Source of all values: a machine-learned model estimating the named method's output, not calculations or measurements. Some random noise has been added.

Surrogate r2SCAN predicts the relaxed separation work (lower of the values for leaving the impurity on the film or on the substrate) for TiC(110) (rock salt structure) covered first with 1.2e15 S atoms per square centimetre and then with Co(0001) (remark: not checked against measurements) to be 1.9 J/m2.
Within surrogate r2SCAN+rVV10, the work of adhesion (energy per area to part the interface into relaxed surfaces, leaving the impurity where the energy is lower) for the interface between Re(0001) and baddeleyite-type ZrO2(-111) containing B at a dose of 1.3e15 cm^-2 (remark: this method failed a lab check: a work of adhesion's change between two substrates) comes to 1.1 J/m2.
Question: For the Os(0001)/C-ended WC(0001) (tungsten carbide structure) junction incorporating 5.7e14 F atoms per square centimetre (remark: not checked against measurements), what is the relaxed work of adhesion in surrogate r2SCAN? Answer: 0.5 J/m².
In the surrogate r2SCAN description of Al(111) in contact with Nb-ended NbB2(0001) (aluminium diboride structure) across an interface containing 3.4 atoms/nm² of S (remark: not checked against measurements), the relaxed work of separation is 2.0 J/m².
Surrogate r2SCAN puts the relaxed film-substrate work of separation for V-ended V3Si(001) (A15 structure) coated with Mg(0001), with 7.3 atoms/nm² of Cl at the boundary (remark: not checked against measurements) at 0.33 J/m2.
Estimated relaxed separation energy per unit area for Bi(0001) deposited over 1.29 ML of Zr on fluorite-type NiSi2(110) (remark: not checked against measurements) (surrogate r2SCAN): about 1.49 J/m².
